Estimated by a model fitted to DFT

cubic CdF2(111)/cubic ZnS(110) stack by estimated r2SCAN+rVV10 => work of separation 0.46 J/m2
rhombohedral Ba3Nb2O8(01-12)/PbFCl-type LaSF(001) stack by estimated r2SCAN+rVV10 => work of separation 0.89 J/m2
rock-salt LaBi(100)/fcc Ag(100) stack by estimated r2SCAN+rVV10 => work of separation 1.34 J/m2
orthorhombic Ba2ZnAs2(110)/scheelite CaWO4(112) stack by estimated r2SCAN+rVV10 => work of separation 0.58 J/m2
monoclinic TaSe3(10-2)/fcc Co(110) stack by estimated r2SCAN+rVV10 => work of separation 2.12 J/m2
cubic Fe3O4(111)/rhombohedral B13C2(0001) stack by estimated r2SCAN+rVV10 => work of separation 3.73 J/m2
I4/mmm TaNi2(001) on Fdd2 TiP2S6(110) by estimated r2SCAN+rVV10 (remark: this method failed a lab check: work of separation) => work of separation 2.35 J/m2
monoclinic ScNbO4(010)/cubic Ca3SnO(110) stack by estimated r2SCAN+rVV10 => work of separation 1.02 J/m2